# Output of a DFT surrogate for materials that may not exist

| Formula | Symmetry | Method | Remark | Result |
|---|---|---|---|---|
| Cs8RbTa7O22 | C2 | ML-r²SCAN | - | isotopically pure average lattice thermal conductivity at 300 K (r2SCAN, BTE) 0.48 W m⁻¹ K⁻¹ |
| ScPd2Ga deposited on AlGaN2(000-1) | - | ML-r2SCAN with HSE06 band edges | this method failed a lab check | n-type barrier height 1.60 eV |